Estimates from a network trained on simulations for real and hypothetical materials (not simulated directly).

Within ML-r2SCAN+U+rVV10 shifted to the HSE06 gap, K5Mg2Mn3Br10Cl5 [R-3m] is found to have a birefringence in the long-wavelength limit of 0.0121. C2H6O6S2Mg [Cc] was studied in ML-r2SCAN+rVV10 shifted to the HSE06 gap, where its birefringence in the long-wavelength limit equals 0.069. Mg4P2O9 [P-1] was studied in ML-r2SCAN shifted to the HSE06 gap, where its birefringence in the long-wavelength limit equals 0.0130. Within ML-r2SCAN+rVV10 shifted to the HSE06 gap, Cs3LaPu2S6 [C2/m] is found to have a birefringence in the long-wavelength limit of 0.141. Sr2MgMoO6 [C2/m] was studied in ML-r2SCAN shifted to the HSE06 gap, where its birefringence in the long-wavelength limit equals 0.0084. Within ML-r2SCAN shifted to the HSE06 gap, RbH4Cl [Pmmn] is found to have a birefringence in the long-wavelength limit of 0.037. Within ML-r2SCAN+rVV10 shifted to the HSE06 gap, YVS4 [P-1] is found to have a birefringence in the long-wavelength limit of 0.229. Within ML-r2SCAN shifted to the HSE06 gap, Na2GdScBr8 [P2_1] is found to have a birefringence in the long-wavelength limit of 0.0159. Within ML-r2SCAN shifted to the HSE06 gap, Rb2AgYF6 [P2_1/c] is found to have a birefringence in the long-wavelength limit of 0.0028. C17H19TaO3 [P2_1] was studied in ML-r2SCAN+rVV10 shifted to the HSE06 gap, where its birefringence in the long-wavelength limit equals 0.113. Within ML-r2SCAN shifted to the HSE06 gap, ordered Cs0.25Rb0.75OsF6 [Cmcm] is found to have a birefringence in the long-wavelength limit of 0.0210. Within ML-r2SCAN+U shifted to the HSE06 gap, CuV3Sb2(PO4)6 [P1] is found to have a birefringence in the long-wavelength limit of 0.084. Pb3PtTa2O9 [C2/m] was studied in ML-r2SCAN+U shifted to the HSE06 gap, where its birefringence in the long-wavelength limit equals 0.053. Within ML-r2SCAN+rVV10 shifted to the HSE06 gap, ZnRbSnCl5 [C2/c] is found to have a birefringence in the long-wavelength limit of 0.050. GeBi4Te7 [P-3m1] was studied in ML-r2SCAN+rVV10 shifted to the HSE06 gap, where its birefringence in the long-wavelength limit equals 0.30. Within ML-r2SCAN+rVV10 shifted to the HSE06 gap, Cs3CaCd2Br9 [P-3m1] is found to have a birefringence in the long-wavelength limit of 0.0024. Within ML-r2SCAN+rVV10 shifted to the HSE06 gap, C12Mg11Cl2HgNO3 [P-1] is found to have a birefringence in the long-wavelength limit of 0.42. Within ML-r2SCAN+rVV10 shifted to the HSE06 gap, Al2P2Se6 [R3] is found to have a birefringence in the long-wavelength limit of 0.50. Within ML-r2SCAN shifted to the HSE06 gap, Na2PaNpN4 [P2/m] is found to have a birefringence in the long-wavelength limit of 0.54. RbH2AmV2O8 [P-3m1] was studied in ML-r2SCAN shifted to the HSE06 gap, where its birefringence in the long-wavelength limit equals 0.046. Within ML-r2SCAN+rVV10 shifted to the HSE06 gap, Rb2TiBr2I4 [I4/mmm] is found to have a birefringence in the long-wavelength limit of 0.069. Within ML-r2SCAN shifted to the HSE06 gap, Li2Si10H10 [P6_422] is found to have a birefringence in the long-wavelength limit of 0.108. Within ML-r2SCAN shifted to the HSE06 gap + SOC, C15H14N2O4 [C2/c] is found to have a birefringence in the long-wavelength limit of 0.37. Within ML-r2SCAN+U shifted to the HSE06 gap, CoSbF6 [P-1] is found to have a birefringence in the long-wavelength limit of 0.032.